Estimated by a model fitted to DFT

When the B-on-Hf substitution next to substitutional Ta on the Hf site in monoclinic HfO2 (P21/c) is calculated with surrogate HSE06, the binding energy in the neutral charge state is 4.09 eV.

We ran ML-estimated HSE06 on Te on C's site next to interstitial Ni in 4H-SiC (P63mc) (remark: shallow levels aren't counted) and found that its transition level below conduction band (+1/0) is 0.67 eV.